Neural-network predictions for real and hypothetical materials (not calculations):

Calculations on orthorhombic CoLi2Se2 in Ibam, #72 with ML-r2SCAN+rVV10 yield a highest zone-center longitudinal optical phonon frequency of 354 cm-1.
Calculations on Si6Te12Se2S3Br30O4 in P-1 with ML-r²SCAN yield an electronic band gap at the r2SCAN level without SOC of 1.3 eV.
Calculations on tetragonal AlCuEr2 in P4/mmm, #123 with ML-r2SCAN+rVV10 yield a localized surface plasmon resonance quality factor −ε_1/ε_2 at 633 nm of 0.0.
Calculations on monoclinic RhScCa2NaBr11 in P2/m, #10 with ML-r²SCAN yield an electronic band gap at the r2SCAN level without SOC of 1.9 eV.
With ML-r2SCAN+rVV10, we obtain for tetragonal GaCaSr2O in P4/mmm, #123 a cell volume per atom of 25 Å^3/atom.
Calculations on tetragonal CuCs2TeI6 in I4/mmm, #139 with ML-r2SCAN+rVV10 yield a mass density of 5.0 g/cc.
Calculations on orthorhombic PdRuVNb in Pmmm, #47 with ML-r²SCAN yield an interband ε_2 at 3 eV of 24.
With ML-r2SCAN+rVV10, we obtain for rhombohedral TlSbO3 in R-3, #148 a vib. free energy (298 K) of 19 meV per atom.
With ML-r²SCAN, we obtain for CaCoN2 in Cc an absorptive part ε_2 of the complex permittivity for 633 nm light of 13.
Calculations on monoclinic CuCsBr3 in P2/m, #10 with ML-r2SCAN+rVV10 and r2SCAN yield an ω_LO,max of 245 cm-1.
With ML-r2SCAN+rVV10, we obtain for Tl2Hf2SnSe6 in C2/m a conduction-band density-of-states effective mass of 2.0 m0.
With ML-r²SCAN, we obtain for monoclinic Zn2Co3Si3Ni6SnSe16 in C2, #5 a c_V(298 K) of 0.34 J/(g K).